P6₃/mmc InSe (0001) covered by Pnma Sn₂S₃ (001) was studied in ML-r2SCAN+rVV10, where its interface dipole equals 0.03 eV.
SnBr2 (I4/mcm) was studied in ML-DFT-r2SCAN, where its stiffness coefficient c33 equals 44 GPa.
Within ML-r2SCAN+rVV10, Al₁₂Ni₈SeS₃ (P1̄) is found to have a V/N of 15.0 A^3/atom.
Within ML-HSE06+SOC, Al0.625Ga0.375As0.125P0.875/AlAs0.9375P0.0625 on GaAs(001) is found to have a predicted bandgap of AlAs₀.₉₃₇₅P₀.₀₆₂₅ of 1.99 eV.
Within ML-r2SCAN+SOC, SrMg₇Zn₂₄O₃₂ (P1) is found to have a conduction-band spin splitting of 0.0 meV.
Within ML-DFT-r2SCAN, a neutral La vacancy in HfLaPd₂Al₄ (Amm2) is found to have a net moment change per monovacancy (ΔM_vac) of -0.003 μB.
Within ML-DFT-r2SCAN, Mg(HF₂)₂ (Fddd) is found to have an effective LO phonon energy ħω_LO of 86.8 meV.
The (001) surface of Co(SrF4)F (C2/c) (from the bulk band edges) was studied in ML-r2SCAN+U, where its electron affinity (EA) equals 5.64 eV.